Approximate values from a learned model for possibly hypothetical materials

Calculations on CaBi₂ZrS₆ in Fdd2 (T = 300 K) with ML-r2SCAN yield a median phonon mean free path for heat conduction of 16.7 nm.
Calculations on Y₄LuGaTe₂S₆ in P-1 (T = 300 K) with ML-r2SCAN+rVV10 yield a median phonon mean free path for heat conduction of 20.4 nm.
With ML-r2SCAN, we obtain for Cu2HgSiSe3S in Cm (at 300 K) a median phonon mean free path for heat conduction of 59 nm.
With ML-r2SCAN+rVV10, we obtain for As₃Se₃I₂Br in Pca2₁ (T = 300 K) a median phonon mean free path for heat conduction of 8.2 nm.